Task: estimate the ML-r²SCAN+D3 result for a-As₄₁Ge₂₃S₃₆ (remark: a learned potential made the glass).
Answer: formation energy E_f -0.06 eV/atom